Within ML-DFT-r2SCAN, ScZrIn2Sb2 (space group P4mm) is found to have a rms Fermi velocity of 5.99 ×10⁵ m/s. Within ML-HSE06 + SOC, AlAs0.3125P0.6875/In0.125Ga0.875As0.125Sb0.875 on InP(110) is found to have an estimated first layer's gap of 1.53 eV. CaPt(LaS3)2 (space group R-3) was studied in ML-DFT-r2SCAN, where its vibrational free energy (100 K) equals 30.5 meV/atom. Pd2AuF8 (space group C2/m) was studied in ML-DFT-r2SCAN, where its vibrational free energy (1000 K) equals -313 meV/atom. amorphous Zr74Hf14Ba12 oxide was studied in ML-r2SCAN+rVV10 (remark: a learned potential made the glass), where its mean coordination of the cations equals 6.61. cubic Ge(100) on a trigonal BaMg2Bi2(10-11) substrate was studied in ML-r2SCAN+rVV10 with HSE06 band edges, where its conduction offset (film less substrate) equals 0.12 eV. Within ML-DFT-r2SCAN, Y2CoSi2 (space group C2/m) is found to have a log moment slope with log volume of 1.61. BaAtIO6 (space group P-1) was studied in ML-DFT-r2SCAN, where its electron density of states mass equals 2.14 m_e. Within ML-r2SCAN+U+rVV10 shifted to the HSE06 gap, MnOBr (space group P2_1/m) is found to have an estimated onset above band gap of 0.170 eV. BaHf(PO4)2 (space group C2/m) was studied in ML-DFT-HSE06, where its estimated least direct gap with spin-orbit coupling equals 6.85 eV. Within ML-DFT-r2SCAN, Y2TeO6 (space group I2_12_12_1) is found to have a largest longitudinal d of 1.9 pC/N. Within ML-DFT-r2SCAN, Sr6CaZr(BO3)6 (space group R-3) is found to have a longitudinal sound speed of 5.63 km/s.